Estimated by a model fitted to DFT

1. Pm-3m TiRe(111) on Fm-3m Cu(110): surrogate r²SCAN+rVV10 work of separation W_sep 4.1 J/m²
2. tetragonal CoPt(101) on triclinic HfZrO4(101) [baddeleyite (-101)]: surrogate r²SCAN+rVV10 (remark: this method failed a lab check: work of separation) work of separation W_sep 1.2 J/m²
3. cubic ScB12(100) on tetragonal ZnP2(001): surrogate r²SCAN+rVV10 (remark: this method failed a lab check: work of separation) work of separation W_sep 2.5 J/m²
4. hexagonal Sr(10-11) on olivine-type BeAl2O4(100): surrogate r²SCAN+rVV10 (remark: this method failed a lab check: work of separation) work of separation W_sep 2.1 J/m²